crystal & space group & method & result \\
\hline
K10BaSn4As6P2 & P3_221, No. 154 & ML-r²SCAN & electronic dielectric permittivity ε_el (r2SCAN meta-GGA) 6.77 \\
HoZr2F11 & Ibam, No. 72 & ML-HSE06 & high-frequency relative permittivity 2.25 \\